Within ML-DFT-r2SCAN, the trigonal CaMg2NSb (11-20) surface (space group P3m1) is found to have a surface formation energy of 0.87 J/m². Within ML-r²SCAN+rVV10 with HSE06 band edges, orthorhombic perovskite-type SrSnO3(001) with a Mo(110) overlayer is found to have a φBn of -0.19 eV.